Estimated by a model fitted to DFT

According to ML-estimated r²SCAN, migration of the I_C–V_C pair in 3C-SiC (neutral charge state) has a migration barrier of 5.02 eV. According to ML-r²SCAN, diffusion of interstitial Ag in diamond-cubic C (1+ charge state) has a migration barrier of 2.48 eV. At the ML-estimated r²SCAN level, migration of the P_O–V_O pair in monoclinic HfO2 (1- charge state) shows a migration barrier of 3.12 eV. At the estimated r²SCAN level, migration of the Y_Ti–V_Ti pair in rutile TiO2 (5- charge state) shows a migration barrier of 1.95 eV. At the estimated HSE level, Ni migration by the interstitial mechanism in Ge (Fd-3m) (diamond-cubic, charge +1) shows a migration barrier of 0.16 eV. At the ML-r²SCAN level, Co migration by the interstitial mechanism in ZrO2 (P21/c) (monoclinic, charge 0) shows a migration barrier of 2.04 eV. At the surrogate r²SCAN level, diffusion of interstitial Fe in zincblende ZnSe (2+ charge state) shows a migration barrier of 0.56 eV. According to surrogate r²SCAN, migration of the La_Zn–V_Zn pair in zincblende ZnS (1- charge state) has a migration barrier of 1.92 eV. According to estimated r²SCAN, O migration by the interstitial mechanism in GaN (P63mc) (wurtzite, charge -2) has a migration barrier of 1.67 eV. According to surrogate r²SCAN, Ta migration by the interstitial mechanism in Al2O3 (C2/m) (θ-phase, charge +5) has a migration barrier of 2.34 eV. At the estimated r²SCAN level, diffusion of interstitial Pt in tetragonal SnO (neutral charge state) shows a migration barrier of 0.87 eV. According to ML-estimated HSE, diffusion of interstitial Cr in zincblende CdTe (2+ charge state) has a migration barrier of 0.7 eV.